README: all listed values are machine-learned estimates of what the stated method would give and should not be cited as calculations or measurements. Some random noise has been added.

With exchange and correlation described by ML-predicted HSE06, the binding energy (cost of moving the two defects far apart, all species neutral) for substitutional Ba on the W site and Br at a site normally held by S on neighbouring sites in bulk 2H-WS2 is 1.9 eV.
For HfSiO4 containing one Sb atom in place of a host O atom and an extra Hf atom between lattice sites as nearest neighbours, ML-predicted HSE06 gives the pairing energy (isolated neutral defects minus neutral pair, positive if bound) as 5.0 eV.
[ML-predicted HSE06] The pair binding energy (neutral charge states, negative if unbound) for an interstitial Ni atom immediately neighbouring the V_O defect in CeO2 (Fm-3m) is 1.2 eV.
System: a pair of adjacent defects in monolayer WSe2 comprising the Sr_W substitutional defect and Sb at a site normally held by Se; functional: ML-predicted HSE06; pair binding energy (neutral charge states, negative if unbound): about 0.44 eV.
